Rough figures, taken from calculations and perturbed at random

cubic O3Y2 (space group Ia-3), vacant oxygen site paired with yttrium-site zirconium by approximate hybrid DFT (HSE06) -> binding energy of the complex (neutral defects, positive means attraction) 0.17 eV
GaN (gallium nitride), gallium-site iron paired with gallium-site cadmium by approximate hybrid DFT (HSE06) -> binding energy of the complex ((Cd_Ga–Fe_Ga)^0 formed from Cd_Ga^0 + Fe_Ga^0, positive means attraction) 0.05 eV
monoclinic O2Zr, zirconium-site titanium paired with zirconium-site germanium by approximate hybrid DFT (HSE06) -> binding energy of the complex ((Ge_Zr–Ti_Zr)^0 formed from Ge_Zr^0 + Ti_Zr^0, positive means attraction) 0.32 eV
CuAu-type As2GaIn, arsenic-site tellurium paired with gallium-site silicon, chemically ordered alloy by approximate hybrid DFT (HSE06) -> binding energy of the complex (EF at midgap, positive means attraction) -0.78 eV